1. In$_{0.875}$Ga$_{0.125}$As$_{0.5625}$P$_{0.4375}$/AlP$_{0.375}$As$_{0.625}$ heterojunction (substrate: AlAs$_{0.6875}$Sb$_{0.3125}$(001)): ML-HSE06 + SOC (remark: this method failed a lab check) valence-band edge of In$_{0.875}$Ga$_{0.125}$As$_{0.5625}$P$_{0.4375}$ above that of AlAs$_{0.625}$P$_{0.375}$ 0.43 eV
2. Mg0.125Zn0.875O/In0.125Al0.5Ga0.375N on GaN(10−10): ML-HSE06 + SOC (remark: this method failed a lab check) valence-band edge of Mg$_{0.125}$Zn$_{0.875}$O above that of In$_{0.125}$Al$_{0.5}$Ga$_{0.375}$N 0.16 eV
3. In$_{0.375}$Al$_{0.125}$Ga$_{0.5}$P/Al$_{0.9375}$Ga$_{0.0625}$As$_{0.625}$Sb$_{0.375}$ heterojunction (substrate: AlP(001)): ML-HSE06 + SOC (remark: this method failed a lab check) valence-band edge of In$_{0.375}$Al$_{0.125}$Ga$_{0.5}$P above that of Al$_{0.9375}$Ga$_{0.0625}$As$_{0.625}$Sb$_{0.375}$ -0.79 eV
4. Al$_{0.6875}$In$_{0.3125}$As/germanium heterojunction (substrate: GaAs(001)): ML-HSE06 + SOC (remark: this method failed a lab check) valence-band edge of In$_{0.3125}$Al$_{0.6875}$As above that of Ge -0.85 eV
5. GaAs0.875P0.125/Si0.625Ge0.375 on Si0.5Ge0.5(110): ML-HSE06 + SOC (remark: this method failed a lab check) valence-band edge of GaAs$_{0.875}$P$_{0.125}$ above that of Si$_{0.625}$Ge$_{0.375}$ -0.02 eV
6. In0.125Ga0.875As/In0.3125Al0.6875As0.125P0.875 on Si0.5Ge0.5(110): ML-HSE06 + SOC (remark: this method failed a lab check) valence-band edge of In$_{0.125}$Ga$_{0.875}$As above that of In$_{0.3125}$Al$_{0.6875}$As$_{0.125}$P$_{0.875}$ 0.88 eV
7. In$_{0.1875}$Al$_{0.0625}$Ga$_{0.75}$As/Mg$_{0.9375}$Hg$_{0.0625}$S heterojunction (substrate: GaAs(001)): ML-HSE06 + SOC (remark: this method failed a lab check) valence-band edge of In$_{0.1875}$Al$_{0.0625}$Ga$_{0.75}$As above that of Hg$_{0.0625}$Mg$_{0.9375}$S 2.29 eV
8. Zn$_{0.875}$Cd$_{0.125}$O/gallium nitride heterojunction (substrate: GaN(0001)): ML-HSE06 + SOC (remark: this method failed a lab check) valence-band edge of Cd$_{0.125}$Zn$_{0.875}$O above that of GaN 0.18 eV
9. In0.625Al0.375As0.75P0.25/In0.4375Al0.5625As on AlAs0.3125Sb0.6875(001): ML-HSE06 + SOC (remark: this method failed a lab check) valence-band edge of In$_{0.625}$Al$_{0.375}$As$_{0.75}$P$_{0.25}$ above that of In$_{0.4375}$Al$_{0.5625}$As 0.00 eV
10. In$_{0.375}$Al$_{0.4375}$Ga$_{0.1875}$As/Ga$_{0.6875}$In$_{0.3125}$As heterojunction (substrate: In$_{0.3125}$Ga$_{0.6875}$As(001)): ML-HSE06 + SOC (remark: this method failed a lab check) valence-band edge of In$_{0.375}$Al$_{0.4375}$Ga$_{0.1875}$As above that of In$_{0.3125}$Ga$_{0.6875}$As -0.23 eV
11. In$_{0.8125}$Ga$_{0.1875}$As$_{0.375}$P$_{0.625}$/Hg$_{0.25}$Mg$_{0.75}$S$_{0.9375}$Te$_{0.0625}$ heterojunction (substrate: InP(001)): ML-HSE06 + SOC (remark: this method failed a lab check) valence-band edge of In$_{0.8125}$Ga$_{0.1875}$As$_{0.375}$P$_{0.625}$ above that of Hg$_{0.25}$Mg$_{0.75}$S$_{0.9375}$Te$_{0.0625}$ 1.00 eV
12. In$_{0.9375}$Ga$_{0.0625}$As$_{0.9375}$Sb$_{0.0625}$/In$_{0.625}$Al$_{0.25}$Ga$_{0.125}$As$_{0.75}$Sb$_{0.25}$ heterojunction (substrate: AlP$_{0.25}$Sb$_{0.75}$(001)): ML-HSE06 + SOC (remark: this method failed a lab check) valence-band edge of In$_{0.9375}$Ga$_{0.0625}$As$_{0.9375}$Sb$_{0.0625}$ above that of In$_{0.625}$Al$_{0.25}$Ga$_{0.125}$As$_{0.75}$Sb$_{0.25}$ -0.02 eV
13. In$_{0.125}$Al$_{0.75}$Ga$_{0.125}$As/Al$_{0.5625}$Ga$_{0.4375}$As$_{0.1875}$P$_{0.8125}$ heterojunction (substrate: GaAs(001)): ML-HSE06 + SOC (remark: this method failed a lab check) valence-band edge of In$_{0.125}$Al$_{0.75}$Ga$_{0.125}$As above that of Al$_{0.5625}$Ga$_{0.4375}$As$_{0.1875}$P$_{0.8125}$ 0.20 eV
14. Zn0.375Mg0.625S0.4375Te0.5625/GaAs0.0625Sb0.9375 on GaAs(001): ML-HSE06 + SOC (remark: this method failed a lab check) valence-band edge of Zn$_{0.375}$Mg$_{0.625}$S$_{0.4375}$Te$_{0.5625}$ above that of GaAs$_{0.0625}$Sb$_{0.9375}$ -1.57 eV
15. In0.8125Al0.1875As/In0.25Al0.75As on In0.17Ga0.83As(110): ML-HSE06 + SOC (remark: this method failed a lab check) valence-band edge of In$_{0.8125}$Al$_{0.1875}$As above that of In$_{0.25}$Al$_{0.75}$As 0.53 eV
16. Al0.625Ga0.375As0.5Sb0.5/In0.5Ga0.5As on In0.375Al0.625As(001): ML-HSE06 + SOC (remark: this method failed a lab check) valence-band edge of Al$_{0.625}$Ga$_{0.375}$As$_{0.5}$Sb$_{0.5}$ above that of In$_{0.5}$Ga$_{0.5}$As 0.15 eV
17. Al$_{0.6875}$In$_{0.3125}$As/ZnTe$_{0.5625}$Se$_{0.4375}$ heterojunction (substrate: InP(001)): ML-HSE06 + SOC (remark: this method failed a lab check) valence-band edge of In$_{0.3125}$Al$_{0.6875}$As above that of ZnSe$_{0.4375}$Te$_{0.5625}$ 0.03 eV
18. gallium arsenide/In$_{0.1875}$Al$_{0.3125}$Ga$_{0.5}$As heterojunction (substrate: In$_{0.0625}$Ga$_{0.9375}$P(001)): ML-HSE06 + SOC (remark: this method failed a lab check) valence-band edge of GaAs above that of In$_{0.1875}$Al$_{0.3125}$Ga$_{0.5}$As 0.10 eV
19. In$_{0.3125}$Ga$_{0.6875}$As$_{0.875}$P$_{0.125}$/aluminum arsenide heterojunction (substrate: GaSb(110)): ML-HSE06 + SOC (remark: this method failed a lab check) valence-band edge of In$_{0.3125}$Ga$_{0.6875}$As$_{0.875}$P$_{0.125}$ above that of AlAs 0.40 eV
20. indium phosphide/In$_{0.75}$Ga$_{0.25}$As$_{0.875}$P$_{0.125}$ heterojunction (substrate: GaSb(001)): ML-HSE06 + SOC (remark: this method failed a lab check) valence-band edge of InP above that of In$_{0.75}$Ga$_{0.25}$As$_{0.875}$P$_{0.125}$ -0.30 eV
21. Al$_{0.625}$Ga$_{0.375}$As$_{0.8125}$P$_{0.1875}$/In$_{0.125}$Al$_{0.6875}$Ga$_{0.1875}$As$_{0.375}$P$_{0.625}$ heterojunction (substrate: GaAs(001)): ML-HSE06 + SOC (remark: this method failed a lab check) valence-band edge of Al$_{0.625}$Ga$_{0.375}$As$_{0.8125}$P$_{0.1875}$ above that of In$_{0.125}$Al$_{0.6875}$Ga$_{0.1875}$As$_{0.375}$P$_{0.625}$ 0.20 eV
22. Zn0.3125Cd0.6875Se/Ge on GaP(001): ML-HSE06 + SOC (remark: this method failed a lab check) valence-band edge of Zn$_{0.3125}$Cd$_{0.6875}$Se above that of Ge -1.28 eV
23. Sn$_{0.21875}$Pt$_{0.78125}$/Sn$_{0.0625}$Si$_{0.9375}$ heterojunction (substrate: Si$_{0.5}$Ge$_{0.5}$(110)): ML-HSE06 + SOC (remark: this method failed a lab check) valence-band edge of Pt$_{0.78125}$Sn$_{0.21875}$ above that of Si$_{0.9375}$Sn$_{0.0625}$ 0.11 eV
24. AlSb$_{0.5}$As$_{0.5}$/Al$_{0.9375}$Ga$_{0.0625}$As$_{0.875}$Sb$_{0.125}$ heterojunction (substrate: Zn$_{0.52}$Cd$_{0.48}$Se(001)): ML-HSE06 + SOC (remark: this method failed a lab check) valence-band edge of AlAs$_{0.5}$Sb$_{0.5}$ above that of Al$_{0.9375}$Ga$_{0.0625}$As$_{0.875}$Sb$_{0.125}$ 0.28 eV
25. Cd0.3125Mg0.6875S/MgS on Hg0.5625Zn0.4375S(110): ML-HSE06 + SOC (remark: this method failed a lab check) valence-band edge of Cd$_{0.3125}$Mg$_{0.6875}$S above that of MgS 0.35 eV
26. ZnSe$_{0.5625}$S$_{0.4375}$/Zn$_{0.1875}$Mg$_{0.8125}$S$_{0.3125}$Se$_{0.6875}$ heterojunction (substrate: GaAs(110)): ML-HSE06 + SOC (remark: this method failed a lab check) valence-band edge of ZnS$_{0.4375}$Se$_{0.5625}$ above that of Zn$_{0.1875}$Mg$_{0.8125}$S$_{0.3125}$Se$_{0.6875}$ 0.56 eV
27. Al$_{0.375}$Ga$_{0.625}$As$_{0.1875}$Sb$_{0.8125}$/gallium antimonide heterojunction (substrate: In$_{0.25}$Al$_{0.75}$Sb(001)): ML-HSE06 + SOC (remark: this method failed a lab check) valence-band edge of Al$_{0.375}$Ga$_{0.625}$As$_{0.1875}$Sb$_{0.8125}$ above that of GaSb -0.18 eV
28. germanium/AlSb$_{0.75}$As$_{0.25}$ heterojunction (substrate: In$_{0.25}$Al$_{0.75}$Sb(001)): ML-HSE06 + SOC (remark: this method failed a lab check) valence-band edge of Ge above that of AlAs$_{0.25}$Sb$_{0.75}$ 0.74 eV
29. indium phosphide/GaP$_{0.4375}$As$_{0.5625}$ heterojunction (substrate: InP(001)): ML-HSE06 + SOC (remark: this method failed a lab check) valence-band edge of InP above that of GaAs$_{0.5625}$P$_{0.4375}$ -0.51 eV
30. In0.75Al0.25As/AlSb on GaAs(001): ML-HSE06 + SOC (remark: this method failed a lab check) valence-band edge of In$_{0.75}$Al$_{0.25}$As above that of AlSb -0.61 eV
31. germanium/Mg$_{0.9375}$Hg$_{0.0625}$S heterojunction (substrate: GaAs(110)): ML-HSE06 + SOC (remark: this method failed a lab check) valence-band edge of Ge above that of Hg$_{0.0625}$Mg$_{0.9375}$S 2.54 eV
32. In0.875Al0.125P0.625Sb0.375/In0.5Al0.5As0.1875Sb0.8125 on InAs(001): ML-HSE06 + SOC (remark: this method failed a lab check) valence-band edge of In$_{0.875}$Al$_{0.125}$P$_{0.625}$Sb$_{0.375}$ above that of In$_{0.5}$Al$_{0.5}$As$_{0.1875}$Sb$_{0.8125}$ -0.31 eV